Estimated by a model fitted to DFT

At the estimated r2SCAN+rVV10 level, NiSb2(101) (Pnnm)/PtGe2(101) (Pnnm) shows a work of separation of 2 J/m². At the estimated r2SCAN+rVV10 level, P-3c1 Mg4Nb2O9(0001) on P63mc CdSe(0001)A shows a work of separation of 0.7 J/m². According to estimated r2SCAN+rVV10, F-43m HfPdSn(110) on I-42d CuGaS2(110) has a work of separation of 1.6 J/m². According to estimated r2SCAN+rVV10, Ca(110) (Fm-3m)/TiC(100) (Fm-3m) has a work of separation of 1.4 J/m². At the estimated r2SCAN+rVV10 level, Fm-3m Co2MnSi(110) on Fm-3m TaN(100) shows a work of separation of 3 J/m². According to estimated r2SCAN+rVV10, the Be(0001)/BaO(110) (rock salt structure) interface (remark: this method failed a lab check: a work of adhesion's change between two substrates) has a work of separation of 0.7 J/m². According to estimated r2SCAN+rVV10, ScAl3(110) (Pm-3m)/VIr3(100) (Pm-3m) has a work of separation of 4.6 J/m². At the estimated r2SCAN+rVV10 level, Ta5Si3(110) (I4/mcm)/ScPt3(110) (Pm-3m) shows a work of separation of 4.8 J/m². At the estimated r2SCAN+rVV10 level, the W(110)/HfO2(100) (polar orthorhombic hafnia structure) interface (remark: this method failed a lab check: a work of adhesion's change between two substrates) shows a work of separation of 2.2 J/m². At the estimated r2SCAN+rVV10 level, the Cu(111)/Zr-terminated SrZrO3(101) (orthorhombic perovskite structure) interface (remark: this method failed a lab check: a work of adhesion's change between two substrates) shows a work of separation of 1.2 J/m². At the estimated r2SCAN+rVV10 level, PtAl(110) (P213)/In(001) (I4/mmm) shows a work of separation of 2.2 J/m². At the estimated r2SCAN+rVV10 level, P-62m Pt2Ge(10-11) on R-3m PdCoO2(01-12) shows a work of separation of 1.9 J/m². According to estimated r2SCAN+rVV10, Fm-3m Rb2O(111) on I4/mmm Rb2HgO2(001) has a work of separation of 0.4 J/m². At the estimated r2SCAN+rVV10 level, NbIr(101) (P4/mmm)/Ti(10-11) (P63/mmc) shows a work of separation of 4.6 J/m². At the estimated r2SCAN+rVV10 level, MnAs(10-11) (P63/mmc)/BaPdS2(110) (Cmcm) (remark: this method failed a lab check: work of separation) shows a work of separation of 1 J/m². At the estimated r2SCAN+rVV10 level, Cu3PSe4(010) (Pmn21)/MgGeO3(11-1) (C2/c) shows a work of separation of 0.7 J/m².